Surrogate-model predictions

1. P-43m Cu3TaS4(100) on Cmc21 Bi2GeO5(100): estimated r²SCAN+rVV10 work of separation 0.68 J/m²
2. TiSb₂(101) deposited on CuGaSe₂(110): estimated r²SCAN+rVV10 (remark: this method failed a lab check: work of separation) work of separation 1.02 J/m²
3. Sr(001) on CuAl2-type Ta₂Si(101): estimated r²SCAN+rVV10 (remark: this method has passed no lab check, and failed one on pairs that react) work of separation 1.64 J/m²
4. NiS(11-20) deposited on LiPb(10-11): estimated r²SCAN+rVV10 work of separation 1.73 J/m²
5. LiPb(01-12) deposited on Au(111): estimated r²SCAN+rVV10 work of separation 1.63 J/m²
6. Pnma Cr3C2(001) on R-3m Ge4As2Te7(0001): estimated r²SCAN+rVV10 (remark: this method failed a lab check: work of separation) work of separation 2.21 J/m²
7. Fm-3m PrH2(111) on P-3m1 SrMg2As2(0001): estimated r²SCAN+rVV10 (remark: this method failed a lab check: work of separation) work of separation 0.83 J/m²
8. Ni(100) deposited on CuAl(10-1): estimated r²SCAN+rVV10 work of separation 4.14 J/m²
9. Cmcm NbB(111) on F-43m CuI(110): estimated r²SCAN+rVV10 (remark: this method failed a lab check: work of separation) work of separation 1.54 J/m²
10. Nb(100) deposited on Ta₃Al₂C(100): estimated r²SCAN+rVV10 work of separation 4.89 J/m²
11. Ba₂ZrO₄(001) deposited on TlInTe₂(110): estimated r²SCAN+rVV10 work of separation 0.42 J/m²
12. Cr₃C₂(001) deposited on Ti₃AlC₂(0001): estimated r²SCAN+rVV10 work of separation 4.91 J/m²
13. Pnnm CuSe2(101) on Fm-3m Al(100): estimated r²SCAN+rVV10 work of separation 1.97 J/m²
14. NaInS₂(10-14) deposited on AgCuS(010): estimated r²SCAN+rVV10 work of separation 0.57 J/m²
15. Ir₃Si(101) deposited on Cr₂O₃(01-12): estimated r²SCAN+rVV10 (remark: this method failed a lab check: work of separation) work of separation 2.13 J/m²
16. VRh₃(100) deposited on CaGeN₂(001): estimated r²SCAN+rVV10 (remark: this method failed a lab check: work of separation) work of separation 3.34 J/m²
17. NiAl(110) on thortveitite-type Sc₂Si₂O₇(110): estimated r²SCAN+rVV10 (remark: this method failed a lab check: a work of adhesion's change between two substrates) work of separation 0.78 J/m²
18. Ti₂AlC(0001) deposited on Nb(111): estimated r²SCAN+rVV10 work of separation 3.86 J/m²
19. AlB₂(10-11) deposited on Ca(111): estimated r²SCAN+rVV10 work of separation 2 J/m²
20. NbGa₃(112) deposited on NdSF(001): estimated r²SCAN+rVV10 (remark: this method failed a lab check: work of separation) work of separation 1.08 J/m²
21. Pb(001) on anti-anatase-type Mo₂N(101): estimated r²SCAN+rVV10 (remark: this method has passed no lab check, and failed one on pairs that react) work of separation 1.67 J/m²
22. Sr₃GaN₃(0001) deposited on CaMg₂As₂(0001): estimated r²SCAN+rVV10 work of separation 1.83 J/m²
23. P4/nmm PrOI(001) on I4/mmm RbAgO(110): estimated r²SCAN+rVV10 work of separation 0.19 J/m²
24. Al(100) deposited on NaInSe₂(01-12): estimated r²SCAN+rVV10 (remark: this method failed a lab check: work of separation) work of separation 0.56 J/m²